Within ML-r²SCAN+rVV10, Al3Co10Si3Ni2Mo3 (P3_212) is found to have a modulus of rigidity of 115 GPa.
VMnO3H (Cmc2_1) was studied in ML-HSE06, where its estimated bandgap equals 2.7 eV.